Surrogate-model predictions

Formula & Method & W$_{sep}$ [J/m^2] \\
\hline
A15 Cr$_3$Si (100)/tetragonal CrO$_2$ (100) junction & surrogate r2SCAN+rVV10 & 2.93 \\